Estimates from a network trained on simulations for real and hypothetical materials.

Calculations on the (-111) surface of La2Mo2O9 in P1 with ML-r2SCAN+rVV10 yield an ionization energy of 7.10 eV. With ML-r2SCAN+U, we obtain for the (010) face of GaNi3LiO5 in Cm, no. 8 an ionization energy of 5.20 eV. With ML-r2SCAN+rVV10, we obtain for the (001) face of Na2Mg(NO3)2·2H2O in P-1, no. 2 an ionization energy of 6.32 eV. Calculations on the (100) surface of Mn2Ta8O15 in C2/c with ML-r²SCAN yield an ionization energy of 3.66 eV. Calculations on the (110) face of MnCaOS in P-1, no. 2 with ML-r²SCAN yield an ionization energy of 4.50 eV. With ML-r2SCAN+U+rVV10, we obtain for the (111) face of V2Cr2OF6 in Fd-3m, no. 227 an ionization energy of 3.99 eV. Calculations on the (001) face of NaTiCO7As in P2_1, no. 4 with ML-r2SCAN+rVV10 yield an ionization energy of 7.57 eV. With ML-r²SCAN, we obtain for the (123) face of HgZnSe4C4N4 in I-4, no. 82 an ionization energy of 6.46 eV. With ML-r2SCAN+rVV10, we obtain for the (10-10) face of GaCd4Ca3AsS3O4 in P6_3/mmc, no. 194 an ionization energy of 4.46 eV. With ML-r2SCAN+U, we obtain for the (001) face of SnZnF4 in P-1, no. 2 an ionization energy of 6.21 eV. Calculations on the (10-10) face of SrLiP in P6_3/mmc, no. 194 with ML-r2SCAN+rVV10 yield an ionization energy of 3.25 eV. Calculations on the (010) face of BeGeSbAs in Cc, no. 9 with ML-r²SCAN yield an ionization energy of 4.95 eV. With ML-r2SCAN+rVV10, we obtain for the (10-10) face of AuGdTe2 in P3m1, no. 156 an ionization energy of 5.03 eV. With ML-r2SCAN+rVV10, we obtain for the (110) face of Ag2BePr4BaO10 in I-42m, no. 121 (remark: 4f levels left out) an ionization energy of 4.18 eV. With ML-r²SCAN, we obtain for the (110) face of SbO2 in P2_1/c, no. 14 an ionization energy of 6.24 eV. Calculations on the (01-12) surface of Sr3As2 in R-3c with ML-r²SCAN yield an ionization energy of 3.49 eV.